Source of all values: a machine-learned model estimating the named method's output, not calculations or measurements. Some random noise has been added.

For S substituting for Si at the Si(111) face beneath a layer of CoSi (remark: an idealized interface), we find the ML-estimated r2SCAN segregation energy (energy change on moving the dopant from inside the semiconductor to its most stable interface site) to be about -1.46 eV.
For the dopant segregation energy (positive if the dopant prefers the semiconductor interior to every interface site) of the Na_i defect at the junction of NbNi3 (relaxed from COD 1522733) and Si(111) (remark: an idealized interface), ML-estimated r2SCAN yields -1.7 eV.
Evaluating the interface segregation energy (referenced to the dopant inside the semiconductor, negative if the best interface site attracts it) for an interstitial Ag atom sitting between the WB (relaxed from COD 9008954) film and the Si(110) surface (remark: an idealized interface) with ML-estimated r2SCAN gives about -1.68 eV.
This section concerns the Zr interstitial at the junction of ScSn2 and Si(110) (remark: an idealized interface), whose solute segregation energy (energy with the dopant at its preferred interface site less that with it in the semiconductor) in ML-estimated r2SCAN is -1.3 eV.
For an interstitial Al atom in the interfacial region of Y3Si5/SiGe(001) (remark: an idealized interface), the interface segregation energy expected from ML-estimated r2SCAN is about -2.4 eV.
The table lists the ML-estimated r2SCAN segregation energy (minimum dopant energy over interface sites minus its energy within the semiconductor) for substitutional As where Al meets Ge(001) (remark: an idealized interface) as about -1.1 eV.
The ML-estimated r2SCAN prediction for the segregation energy (minimum dopant energy over interface sites minus its energy within the semiconductor) of interstitial Ti at the plane of contact between Hf and Ge(001) (remark: an idealized interface) is about -3.4 eV.
Here the best-site segregation energy (interface minus semiconductor interior) for one Cr atom in an interstitial position at the interface of Si(001) with an overlayer of BaSi6 (remark: an idealized interface) is given by ML-estimated r2SCAN as -0.9 eV.
Q: What is the ML-estimated r2SCAN segregation energy per atom (most stable interface position minus a position inside the semiconductor) for a substitutional Zn atom at the boundary between Si(001) and a film of amorphous Ta0.7La0.3O2.2 (remark: an idealized interface; a learned potential made the glass)? A: 0.07 eV.
Result for a single Zr interstitial located at the Si(110)/Pb boundary (remark: an idealized interface), ML-estimated r2SCAN level, solute segregation energy (energy with the dopant at its preferred interface site less that with it in the semiconductor): -1.90 eV.
ML-estimated r2SCAN | an interstitial F atom at the interface between HfN and Si(111) (remark: an idealized interface) | minimum segregation energy (interface minus semiconductor interior, at the most favourable site) | about -2.60 eV
